Within ML-r2SCAN, an isolated Ru impurity in cubic Zr (zirconium) [Im-3m, No. 229] is found to have a solution energy E_sol (elemental solute reference) of -0.2 eV.